Estimated by a model fitted to DFT

## I4/mmm TiGa3(001) on P63/mcm Ti5Si3(0001)
ML-r2SCAN+rVV10 results
work of separation: 3.14 J/m²